Estimates, from a fitted model

compound | ML-estimated band gap [eV]
Cs2PbBr0.75Cl5.25 | 2.81
VK(IO4)2 | 2.50
BiTlAs2S6 | 1.56
Sn0.9824O0.05Te0.95 | 0.24
ZnAs2Te | 0.92
CsY(TeO3)2 | 3.64
CuMn(CN)4 | 3.69
CrAgSb2Se5 | 0.72
Ta3Se4Cl | 0.61
Bi0.69Sb1.31YO4Cl | 2.21
Zn0.88S0.85Ga0.15P0.12 | 2.71
dysprosium praseodymium vanadium oxide (Dy0.6Pr0.4VO4) | 3.41
K2AgN | 1.32
Ba3Ga0.2Al0.8HO4 | 4.36
nickel lead oxide (Ni0.74Pb0.26O) | 2.19
Mg0.25Zr0.75O2 | 5.09
rubidium nickel oxide (Rb2Ni3O4) | 2.08
Cd2SO3F2 | 4.69
sodium titanium oxide (Na0.04TiO1.96) | 3.28
Ba3Gd2(VS4)4 | 1.73
cubic Cu6PSe5Br (F-43m) | 1.71
Cd0.2Ga0.8Sb0.82S0.18 | 0.79
Y2Cr2IO9 | 2.16
NaPSe2O7 | 5.13
rubidium nickel iodide (RbNiI3) | 1.48
BaBiBrO2 | 3.48
Ag4TeSeS4 | 1.21
PrSn3S4 (Pm-3n) | 1.03
NbH4N3 | 3.21
cesium indium tin oxide (CsInSn2O6) | 3.26
C0.92Si0.08O | 5.88
CsInSn1.8Zr0.2S6 | 2.45